Estimated by a model fitted to DFT

[ML-r²SCAN+rVV10] N-terminated ε-TaN-structured TaN(11−21) with a CuAu(101) overlayer (remark: this method has passed no lab check, and failed one on pairs that react): work of separation = 2.17 J/m²
[ML-r²SCAN+rVV10] Pm-3n V3Sn(110) on Cmcm Fe3Al2Si4(010): work of separation = 4.9 J/m²
[ML-r²SCAN+rVV10] tetragonal Pt2Si(100) deposited on rhombohedral CaPtF6(01-12) (remark: this method failed a lab check: work of separation): work of separation = 0.7 J/m²
[ML-r²SCAN+rVV10] monoclinic Pt5Se4(001) deposited on tetragonal BaHI(001) (remark: this method failed a lab check: work of separation): work of separation = 0.35 J/m²
[ML-r²SCAN+rVV10] Im-3m Na(110) on P-3m1 Nd2O2Se(0001) (remark: this method failed a lab check: work of separation): work of separation = 0.53 J/m²
[ML-r²SCAN+rVV10] P42/mnm ZnF2(100) on Pnma Sb2S3(100): work of separation = 0.32 J/m²
[ML-r²SCAN+rVV10] Fm-3m GeTe(100) on Pm-3m Mg3NF3(100): work of separation = 0.8 J/m²
[ML-r²SCAN+rVV10] I4/m Ga2Te5(100) on P-31m SrSb2O6(10-11): work of separation = 0.38 J/m²
[ML-r²SCAN+rVV10] L12 Ni3Si(111) deposited on body-centered cubic Li(100): work of separation = 2.05 J/m²
[ML-r²SCAN+rVV10] cubic ZrRh3(100) deposited on hexagonal TaS2(0001): work of separation = 2.66 J/m²
[ML-r²SCAN+rVV10] Fm-3m KI(100) on I41/amd TbAsO4(110): work of separation = 0.33 J/m²
[ML-r²SCAN+rVV10] cubic KCl(110) deposited on cubic CuCl(110): work of separation = 0.31 J/m²
[ML-r²SCAN+rVV10] SnO2(101) with a Rh(001) overlayer (remark: this method failed a lab check: a work of adhesion's change between two substrates): work of separation = 2.36 J/m²
[ML-r²SCAN+rVV10] B2 TmTl(100) deposited on rhombohedral ZnSnF6(11-20) (remark: this method failed a lab check: work of separation): work of separation = 4.37 J/m²
[ML-r²SCAN+rVV10] Fm-3m LuS(100) on R-3m LaCuO2(01-12) (remark: this method failed a lab check: work of separation): work of separation = 1.29 J/m²
[ML-r²SCAN+rVV10] P-6m2 NbN(10-10) on Pm-3m PrCd(111): work of separation = 2.21 J/m²
[ML-r²SCAN+rVV10] Pm-3m LaAlO3(110) on Pnma Ca3AsN(100): work of separation = 1.11 J/m²
[ML-r²SCAN+rVV10] orthorhombic ScSi(010) deposited on orthorhombic ScGe2(001): work of separation = 2 J/m²
[ML-r²SCAN+rVV10] N-terminated Ta2N(0001) with a La(001) overlayer (remark: this method has passed no lab check, and failed one on pairs that react): work of separation = 3.03 J/m²
[ML-r²SCAN+rVV10] orthorhombic Nb3B4(001) deposited on t-ZrO2(001) (remark: this method failed a lab check: work of separation): work of separation = 2.48 J/m²
[ML-r²SCAN+rVV10] MgCu2-type YNi2(100) deposited on tetragonal Zn3P2(001) (remark: this method failed a lab check: work of separation): work of separation = 2.54 J/m²
[ML-r²SCAN+rVV10] orthorhombic PdGe(111) deposited on chalcopyrite MgGeAs2(110) (remark: this method failed a lab check: work of separation): work of separation = 1.55 J/m²
[ML-r²SCAN+rVV10] B2 TmTl(110) deposited on trigonal SrMg2As2(0001) (remark: this method failed a lab check: work of separation): work of separation = 1.21 J/m²
[ML-r²SCAN+rVV10] tetragonal K2PdCl4(001) deposited on cubic MgTe2(100): work of separation = 0.23 J/m²
[ML-r²SCAN+rVV10] tetragonal TiSb2(110) deposited on monoclinic NbTe2(20-1): work of separation = 0.76 J/m²
[ML-r²SCAN+rVV10] tetragonal Dy2O2Te(101) deposited on orthorhombic La3TaO7(001): work of separation = 1.45 J/m²
[ML-r²SCAN+rVV10] cubic AuZn(100) deposited on body-centered cubic Ra(110): work of separation = 1.91 J/m²
[ML-r²SCAN+rVV10] Pnnm CuSe2(010) on P63/mmc Zr(10-11): work of separation = 4.15 J/m²
[ML-r²SCAN+rVV10] CuZn(110) on B-ended TiB2(0001) (aluminium diboride structure) (remark: this method has passed no lab check, and failed one on pairs that react): work of separation = 3.68 J/m²
[ML-r²SCAN+rVV10] orthorhombic LaGaO3(001) deposited on orthorhombic Ag2SiO3(001): work of separation = 0.89 J/m²
[ML-r²SCAN+rVV10] cubic Y2Ti2O7(100) deposited on polar orthorhombic ZrO2(100): work of separation = 2.16 J/m²
[ML-r²SCAN+rVV10] P63/mcm Hf5Si3(0001) on P63/mmc Ho(0001): work of separation = 3.13 J/m²